Learned estimates of DFT results for known or invented materials (not simulated directly).

crystal & symmetry & functional & remark & result \\
\hline
Pnma CaSc2O4(100) on F-43m BAs(110) & - & ML-r²SCAN+rVV10 & this method failed a lab check & work of separation 0.76 J/m² \\
V(110) on Ta2O5(110) (B-type pentoxide structure) & - & ML-r²SCAN+rVV10 & this method failed a lab check & work of separation 2.48 J/m² \\
AlBiO$_{3}$ & #148 & ML-PBE0 & - & electronic permittivity 3.67 \\
CaFe$_{2}$Tc$_{3}$O$_{9}$ & #64 & ML-r²SCAN & - & predicted band gap 0.11 eV \\